# Learned estimates of DFT results (not calculations)

Task: estimate the ML-DFT (r2SCAN) result for Ga7InP8 [R-3].
Answer: vibrational free energy at 200 K 27.5 meV/atom

Task: estimate the ML-DFT (r2SCAN) result for GaClF2 [P4/ncc, tetragonal].
Answer: vibrational free energy at 200 K 34.1 meV/atom

Q: What does ML-DFT (r2SCAN) give for Hf6Fe3Ni3Ag3Sb [P63/mmc]?
A: The vibrational free energy at 200 K is -0.6 meV/atom.

Task: estimate the ML-DFT (r2SCAN) result for Ir3Sc2Sr3O12 [Cm, monoclinic].
Answer: vibrational free energy at 200 K 50.6 meV/atom

Q: What does ML-DFT (r2SCAN) give for spinel Cr2ZnSe4?
A: The vibrational free energy at 200 K is 12.8 meV/atom.

Task: estimate the ML-DFT (r2SCAN) result for TaIrSrBaO6 [F-43m, cubic].
Answer: vibrational free energy at 200 K 45.1 meV/atom

Q: What does ML-DFT (r2SCAN) give for AlIn3P4 [P-43m, cubic]?
A: The vibrational free energy at 200 K is 23.0 meV/atom.

Task: estimate the ML-DFT (r2SCAN) result for FeC [Cmcm, orthorhombic].
Answer: vibrational free energy at 200 K 70.8 meV/atom

Q: What does ML-r2SCAN+rVV10 give for WCdTeO6 [P-421m, tetragonal]?
A: The vibrational free energy at 200 K is 48.8 meV/atom.

Task: estimate the ML-r2SCAN+U result for CsSrF3 [C2/m].
Answer: vibrational free energy at 200 K 1.6 meV/atom

Task: estimate the ML-r2SCAN+rVV10 result for ZnSn2SbIrSe3S3 [Pmm2, orthorhombic].
Answer: vibrational free energy at 200 K 5.1 meV/atom

Task: estimate the ML-r2SCAN+rVV10 result for Si4Ag8Hg4Te12Se3S [P21].
Answer: vibrational free energy at 200 K -18.6 meV/atom

Q: What does ML-DFT (r2SCAN) give for PdBaO3 [P63cm, hexagonal]?
A: The vibrational free energy at 200 K is 45.0 meV/atom.

Q: What does ML-r2SCAN+U give for Mo4InO6 [P4/mbm, tetragonal]?
A: The vibrational free energy at 200 K is 49.5 meV/atom.

Q: What does ML-DFT (r2SCAN) give for Ru2Ga3Al7PrBa2 [P3m1, trigonal]?
A: The vibrational free energy at 200 K is 10.6 meV/atom.

Q: What does ML-DFT (r2SCAN) give for Sc2Si2SnO8 [P43212, tetragonal]?
A: The vibrational free energy at 200 K is 71.6 meV/atom.

Q: What does ML-r2SCAN+rVV10 give for AtBr3 [Cmc21, orthorhombic]?
A: The vibrational free energy at 200 K is -32.7 meV/atom.

Task: estimate the ML-r2SCAN+rVV10 result for Ca2GeSe3 [Immm, orthorhombic].
Answer: vibrational free energy at 200 K -2.7 meV/atom

Task: estimate the ML-DFT (r2SCAN) result for Fe2Ni [Cmce, orthorhombic].
Answer: vibrational free energy at 200 K 22.4 meV/atom

Q: What does ML-DFT (r2SCAN) give for NdCuB5O10 [Ibam]?
A: The vibrational free energy at 200 K is 105.9 meV/atom.

Task: estimate the ML-r2SCAN+rVV10 result for C3H3F3NLiO3S [Pnma, orthorhombic].
Answer: vibrational free energy at 200 K 131.9 meV/atom

Q: What does ML-DFT (r2SCAN) give for K2IrF6 [P-3m1]?
A: The vibrational free energy at 200 K is 20.9 meV/atom.

Q: What does ML-DFT (r2SCAN) give for CaRuOF4 [Pbcm]?
A: The vibrational free energy at 200 K is 42.8 meV/atom.

Q: What does ML-DFT (r2SCAN) give for La2OsCuAs2O2 [P-4m2]?
A: The vibrational free energy at 200 K is 14.2 meV/atom.

Q: What does ML-DFT (r2SCAN) give for InCu2LaO5 [Pnma, orthorhombic]?
A: The vibrational free energy at 200 K is 41.9 meV/atom.

Q: What does ML-DFT (r2SCAN) give for RhPuF6 [P-31c, trigonal]?
A: The vibrational free energy at 200 K is 31.8 meV/atom.

Task: estimate the ML-DFT (r2SCAN) result for Mo2K2O7 [P-1, triclinic].
Answer: vibrational free energy at 200 K 47.8 meV/atom

Task: estimate the ML-DFT (r2SCAN) result for Ni2ScSi2 [I4/mmm, tetragonal].
Answer: vibrational free energy at 200 K 34.3 meV/atom

Q: What does ML-DFT (r2SCAN) give for NaAsF6 [R-3, rhombohedral]?
A: The vibrational free energy at 200 K is 43.4 meV/atom.

Task: estimate the ML-DFT (r2SCAN) result for Mn2CuY [C2/m, monoclinic].
Answer: vibrational free energy at 200 K 3.9 meV/atom

Task: estimate the ML-r2SCAN+rVV10 result for In2MnNaTe4 [I-42m, tetragonal].
Answer: vibrational free energy at 200 K -24.7 meV/atom

Task: estimate the ML-DFT (r2SCAN) result for AlSc2LuS6 [R3, rhombohedral].
Answer: vibrational free energy at 200 K 24.3 meV/atom